Compound & Symmetry & Theory & 44 component of the elastic stiffness tensor in Voigt notation [GPa] \\
\hline
CsScH2As2S8 & C2/c & ML-r2SCAN & 7.9 \\